Machine-learning estimates, not calculations

## I222 Ag2BaSnS4(010) on F-43m AlP(111)B
surrogate r2SCAN+rVV10 results
work of separation per unit area: 1.46 J/m2

## Ti$_4$O$_5$(001) with a V$_5$Si$_3$(100) overlayer
surrogate r2SCAN+rVV10 results
work of separation per unit area: 3.21 J/m2